Machine-learning estimates, not calculations

| Crystal | Functional | Remark | Work of separation W_sep [J/m²] |
|---|---|---|---|
| LiCl(100) [Fm-3m] deposited on ZrCoBi(100) [F-43m] | ML-predicted r2SCAN+rVV10 | - | 0.64 |
| V6Si5(011) [Ibam] deposited on YIr2(110) [Fd-3m] | ML-predicted r2SCAN+rVV10 | - | 4.31 |
| ThN(110) [Fm-3m] deposited on BaO2(001) [I4/mmm] | ML-predicted r2SCAN+rVV10 | this method failed a lab check: work of separation | 5.26 |
| TaN(11-20) [P-62m] deposited on TiRu(100) [Pm-3m] | ML-predicted r2SCAN+rVV10 | - | 4.76 |
| Mo(111) [Im-3m] deposited on ZrGe2(010) [Cmcm] | ML-predicted r2SCAN+rVV10 | - | 3.91 |
| LaPt2(110) [Fd-3m] deposited on Na2O(110) [Fm-3m] | ML-predicted r2SCAN+rVV10 | this method failed a lab check: work of separation | 1.61 |
| PtAs2(100) [Pa-3] deposited on SrTiO3(100) [Pm-3m] | ML-predicted r2SCAN+rVV10 | - | 0.74 |
| Cd(0001)–TaB(111) (CrB type) interface | ML-predicted r2SCAN+rVV10 | this method has passed no lab check, and failed one on pairs that react | 2.08 |
| MoGe2(001) [Pnma] deposited on SrIn2P2(0001) [P6_3/mmc] | ML-predicted r2SCAN+rVV10 | this method failed a lab check: work of separation | 1.99 |
| MgTe(11-20) [P6_3mc] deposited on RbSmS2(0001) [R-3m] | ML-predicted r2SCAN+rVV10 | - | 0.23 |
| SrSn(111) [Cmcm] deposited on Mo(110) [Im-3m] | ML-predicted r2SCAN+rVV10 | - | 2.4 |
| R-3m MgCN2(01-12) on R-3m RbSmO2(10-14) | ML-predicted r2SCAN+rVV10 | - | 0.59 |
| SrPd2(100) [Fd-3m] deposited on SiTe2(01-11) [P-3m1] | ML-predicted r2SCAN+rVV10 | - | 1.92 |
| Cu3Sn(021) [Pmmn] deposited on Nb3B2(111) [P4/mbm] | ML-predicted r2SCAN+rVV10 | - | 3.72 |
| Ba(110)–HfO2(210) (polar orthorhombic hafnia structure) interface | ML-predicted r2SCAN+rVV10 | this method failed a lab check: a work of adhesion's change between two substrates | 1.33 |
| Fm-3m Pb(111) on Fm-3m TaC(100) | ML-predicted r2SCAN+rVV10 | - | 1.12 |
| P42/nmc HfO2(001) on R-3m NaTmS2(10-14) | ML-predicted r2SCAN+rVV10 | - | 0.75 |
| Th3Sb4(110) [I-43d] deposited on MoS2(0001) [R3m] | ML-predicted r2SCAN+rVV10 | - | 0.5 |
| TaTe2(20-1) [C2/m] deposited on CdTe(110) [F-43m] | ML-predicted r2SCAN+rVV10 | this method failed a lab check: work of separation | 0.24 |
| ScPt(110) [Pm-3m] deposited on MgSiAs2(110) [I-42d] | ML-predicted r2SCAN+rVV10 | this method failed a lab check: work of separation | 1.65 |
| NiMnSb(100) [F-43m] deposited on BaSe(100) [Fm-3m] | ML-predicted r2SCAN+rVV10 | this method failed a lab check: work of separation | 1.04 |
| TiSb2(112) [I4/mcm] deposited on BP(111)A [F-43m] | ML-predicted r2SCAN+rVV10 | this method failed a lab check: work of separation | 1.78 |
| MnSb(10-11) [P6_3/mmc] deposited on CaZn2As2(10-11) [P-3m1] | ML-predicted r2SCAN+rVV10 | this method failed a lab check: work of separation | 0.96 |
| I4/mmm Y2BiO2(001) on I4/mmm ZrAl3(001) | ML-predicted r2SCAN+rVV10 | - | 2.37 |
| LaZn(110) [Pm-3m] deposited on TiRu(111) [Pm-3m] | ML-predicted r2SCAN+rVV10 | - | 3.55 |
| TbZn(110) [Pm-3m] deposited on W(111) [Im-3m] | ML-predicted r2SCAN+rVV10 | - | 3.67 |
| NiS(11-20) [R3m] deposited on CuAu(101) [P4/mmm] | ML-predicted r2SCAN+rVV10 | - | 1.51 |
| PtIn2(111) [Fm-3m] deposited on TmTl(111) [Pm-3m] | ML-predicted r2SCAN+rVV10 | - | 2.03 |
| Ir(111) [Fm-3m] deposited on W5Si3(110) [I4/mcm] | ML-predicted r2SCAN+rVV10 | - | 5.81 |
| Pm-3m HoHg(100) on R-3m RbHoSe2(0001) | ML-predicted r2SCAN+rVV10 | this method failed a lab check: work of separation | 0.33 |
| TbHg(111) [Pm-3m] deposited on CaCN2(01-12) [R-3m] | ML-predicted r2SCAN+rVV10 | this method failed a lab check: work of separation | 0.91 |
| Ga(100) [Cmce] deposited on V2GaC(0001) [P6_3/mmc] | ML-predicted r2SCAN+rVV10 | - | 3.81 |